Surrogate-model predictions

hexagonal Nb4AlC3(0001)/cubic BaO(100) stack
functional: estimated r²SCAN+rVV10
remark: this method failed a lab check: work of separation
ideal work of separation (W_sep): 1.07 J/m^2

hexagonal Hf3Al3C5(0001)/trigonal CaI2(0001) stack
functional: estimated r²SCAN+rVV10
remark: this method failed a lab check: work of separation
ideal work of separation (W_sep): 0.29 J/m^2

orthorhombic ZrGe2(001)/cubic SrPd2(110) stack
functional: estimated r²SCAN+rVV10
ideal work of separation (W_sep): 2.52 J/m^2

fcc Al(100)/hexagonal Hf5Si3(10-10) stack
functional: estimated r²SCAN+rVV10
ideal work of separation (W_sep): 3.59 J/m^2

cubic Fe(110)/cubic Co2MnSi(111) stack
functional: estimated r²SCAN+rVV10
ideal work of separation (W_sep): 4.74 J/m^2

Ce(111) on Ti-terminated Ti3SiC2(0001)
functional: estimated r²SCAN+rVV10
remark: this method has passed no lab check, and failed one on pairs that react
separation work: 2.9 J/m^2

bcc Cr(110)/orthorhombic Pb2OClF(001) stack
functional: estimated r²SCAN+rVV10
remark: this method failed a lab check: work of separation
ideal work of separation (W_sep): 1.3 J/m^2

η′-Cu6Sn5(100)/tetragonal BaTiO3(110) stack
functional: estimated r²SCAN+rVV10
remark: this method failed a lab check: work of separation
ideal work of separation (W_sep): 0.73 J/m^2